To the reader: each result here is what a machine-learned model estimates the named functional would give, not a calculation or measurement. Some random noise has been added.

Note on a pair made of niobium at an interstitial site and substitutional copper in elemental silicon: binding energy (positive if they attract) (between neutral defects) with estimated HSE is 2.8 eV.
Note that the estimated HSE association energy (neutral defects, energy released on pairing) for interstitial Ta neighboring Sr on a lattice site in α-Ge is 2.41 eV.
Estimated HSE predicts the complex binding energy for neutral pair from neutral constituents (> 0 is attractive) for a B dopant on a Ge site adjacent to a Na dopant on a Ge site in zinc-blende Si₀.₅Ge₀.₅ (ordered alloy) to be about 0.6 eV.
In estimated HSE, the complex binding energy (energy released on pairing) for neutral defects associated with a substitutional antimony impurity neighboring a substitutional vanadium impurity in Ge (germanium) is 1.0 eV.
For Nb on Si's site next to Y on Si's site in zinc-blende SiGe (F-43m, an ordered alloy), the estimated HSE binding energy (positive = bound) for neutral pair from neutral constituents is 1.9 eV.
Density functional theory with estimated HSE puts the binding energy Eb (neutral pair from neutral constituents, positive if bound) for the complex formed by Ti at a substitutional site and Fe at a substitutional site in α-germanium at about 1.5 eV.
With exchange and correlation described by estimated HSE, the binding energy (positive if they attract) (between neutral defects) for a cadmium–aluminum defect pair (Cd_Ge–Al_Ge) in zincblende Si₀.₅Ge₀.₅ (alloy in an ordered configuration) is about 0.2 eV.
